Surrogate-model predictions

formula, functional, remark, result
I4/mmm diplatinum silicide (100)/C2/m gallium oxide (100) stack, estimated r2SCAN+rVV10, this method failed a lab check: work of separation, ideal work of separation (W_sep) 0.69 J/m2
I4/mmm Gd2BiO2(101)/R-3m HgIn(10-14) stack, estimated r2SCAN+rVV10, -, ideal work of separation (W_sep) 1.01 J/m2
P-3m1 Co2AlSi2(11-20)/P-4m2 CdZnTe2(001) [zincblende (100)] stack, estimated r2SCAN+rVV10, this method failed a lab check: work of separation, ideal work of separation (W_sep) 0.91 J/m2
Pm-3m TbMg(110)/I-4 zinc gallium selenide (100) stack, estimated r2SCAN+rVV10, this method failed a lab check: work of separation, ideal work of separation (W_sep) 1.74 J/m2
P-31m Ta2N(0001) on P-3m1 MgCl2(0001), estimated r2SCAN+rVV10, this method failed a lab check: work of separation, ideal work of separation (W_sep) 0.16 J/m2
Pm-3m ThRh3(111)/P63/mmc cobalt(0001) stack, estimated r2SCAN+rVV10, -, ideal work of separation (W_sep) 3.74 J/m2
Immm RbO(001)/Fm-3m lithium selenide (110) stack, estimated r2SCAN+rVV10, -, ideal work of separation (W_sep) 0.22 J/m2
Pm-3m YB6(111) on P-3m1 Ag2BaS2(0001), estimated r2SCAN+rVV10, this method failed a lab check: work of separation, ideal work of separation (W_sep) 0.82 J/m2
P63/mmc Ru2B3(10-11)/P63/mmc Ti2GaN(0001) stack, estimated r2SCAN+rVV10, -, ideal work of separation (W_sep) 5.71 J/m2
P63/mmc magnesium(0001)/R-3m RbSmS2(0001) stack, estimated r2SCAN+rVV10, this method failed a lab check: work of separation, ideal work of separation (W_sep) 0.19 J/m2
Pm-3m yttrium hexaboride (110)/I4/mmm TaNi2(001) stack, estimated r2SCAN+rVV10, -, ideal work of separation (W_sep) 3.95 J/m2
I4/mcm pentamolybdenum trisilicide (110)/Pnma dicobalt silicide (100) stack, estimated r2SCAN+rVV10, -, ideal work of separation (W_sep) 5.02 J/m2
Fm-3m scandium monoselenide (100)/P63/mmc vanadium phosphide (10-10) stack, estimated r2SCAN+rVV10, -, ideal work of separation (W_sep) 1.39 J/m2
Pnma yttrium scandate (001)/Pnma yttrium chromite (001) stack, estimated r2SCAN+rVV10, -, ideal work of separation (W_sep) 3.48 J/m2
C2/m Ni3Sn4(100)/Pm-3m ThRh3(111) stack, estimated r2SCAN+rVV10, -, ideal work of separation (W_sep) 3.21 J/m2
Pm-3m Sc3InN(100)/P21/m Nb2Se3(10-1) stack, estimated r2SCAN+rVV10, -, ideal work of separation (W_sep) 1.66 J/m2
Fm-3m cobalt(111)/Pm-3m LuMg(100) stack, estimated r2SCAN+rVV10, -, ideal work of separation (W_sep) 3.48 J/m2
Cmcm FeAl6(001)/I4/mcm Mo5Ge3(110) stack, estimated r2SCAN+rVV10, -, ideal work of separation (W_sep) 3.32 J/m2
Pm-3m HoHg(110) on Pm-3m KHgF3(110), estimated r2SCAN+rVV10, this method failed a lab check: work of separation, ideal work of separation (W_sep) 3.91 J/m2
zinc gallate (001) covered by gold(111), estimated r2SCAN+rVV10, this method failed a lab check: a work of adhesion's change between two substrates, separation work 1.03 J/m2
Au(001) on N-ended Ti3AlN(111) (antiperovskite structure), estimated r2SCAN+rVV10, "this method has passed no lab check, and failed one on pairs that react", separation work 2.48 J/m2
niobium monoxide (110) covered by ruthenium(0001), estimated r2SCAN+rVV10, "this method has passed no lab check, and failed one on pairs that react", separation work 3.71 J/m2
potassium chloride (001) covered by strontium(111), estimated r2SCAN+rVV10, this method failed a lab check: a work of adhesion's change between two substrates, separation work 0.21 J/m2
P6/mmm LaGa2(10-12) on Pm-3m CsBr(110), estimated r2SCAN+rVV10, this method failed a lab check: work of separation, ideal work of separation (W_sep) 0.56 J/m2
calcium fluoride (110) covered by antimony(0001), estimated r2SCAN+rVV10, this method failed a lab check: a work of adhesion's change between two substrates, separation work 0.26 J/m2
Fm-3m thulium nitride (100)/I41/a strontium molybdate (001) stack, estimated r2SCAN+rVV10, -, ideal work of separation (W_sep) 0.7 J/m2
Fm-3m Au(111) on Fm-3m NiSi2(111), estimated r2SCAN+rVV10, -, ideal work of separation (W_sep) 2.24 J/m2
P63/mmc hafnium(10-11)/Cmcm vanadium monoboride (010) stack, estimated r2SCAN+rVV10, -, ideal work of separation (W_sep) 5.3 J/m2
P6/mmm ThNi2(0001)/Pnma dicobalt silicide (100) stack, estimated r2SCAN+rVV10, -, ideal work of separation (W_sep) 4.64 J/m2
P4/mmm Ba2Nb5O9(001) on Fd-3m Ti2C(110), estimated r2SCAN+rVV10, -, ideal work of separation (W_sep) 2.37 J/m2
R-3m HgIn(01-12)/Fm-3m platinum(111) stack, estimated r2SCAN+rVV10, -, ideal work of separation (W_sep) 2.94 J/m2
Fm-3m calcium sulfide (100)/I4/mmm Ba2ZnN2(101) stack, estimated r2SCAN+rVV10, -, ideal work of separation (W_sep) 0.49 J/m2